* monolayer MoTe2 contacted by Fe(100): ML-r²SCAN+rVV10 with HSE06 band edges (remark: this method failed a lab check) electron Schottky barrier 0.48 eV
* Ti(0001)/Hf-ended orthorhombic perovskite-type SrHfO3(101): ML-r²SCAN+rVV10 (remark: this method failed a lab check) interfacial work of separation 2.25 J/m2